* O6SbSrV (P-31c, trigonal): ML-r2SCAN energy offset of the next same-spin conduction band 0.02 eV
* P4/nmm AgLaOS(102)/R-3m KLuS2(10-11) junction: ML-r2SCAN+rVV10 dipole-induced potential shift at the interface 1.02 eV
* Sr2Pt3CuAs4 (P-4m2): ML-r2SCAN maximum plasma energy ħω_p 4.50 eV
* InLa3Zn (Cmcm, orthorhombic): ML-r2SCAN volume-normalised absorption cross-section of a small spherical particle in water over 700–1350 nm 4.39 μm²/μm³
* CaAu2Sn (P63/mmc): ML-r2SCAN universal anisotropic index 0.218
* RbSrPO4 (Pnma), (001) surface, from the bulk band edges: ML-HSE06 electron affinity -1.55 eV
* CoInS2 (I-42d, tetragonal), S(In), in the growth environment that most promotes this defect: ML-r2SCAN with HSE06 band edges (remark: further charges may be stable) defect formation energy at the valence band maximum (q = -1) 3.12 eV
* La2Rh7SrTl (I4mm, tetragonal): ML-r2SCAN negative of the ratio of the real to the imaginary part of the permittivity at 633 nm 0.31